| Formula | Symmetry | Functional | Cohesion energy calculated with SO coupling [eV atom⁻¹] |
|---|---|---|---|
| hexagonal Ti5AgAs3 | P6_3/mcm, hexagonal | ML-DFT (r2SCAN) | 4.6 |
| orthorhombic TaNiGa | Imma, orthorhombic | ML-DFT (r2SCAN) | 5.3 |
| rhombohedral La2FInO6 | R3, rhombohedral | ML-DFT (r2SCAN) | 5.5 |
| orthorhombic La2CuGa | Amm2, orthorhombic | ML-DFT (r2SCAN) | 4.0 |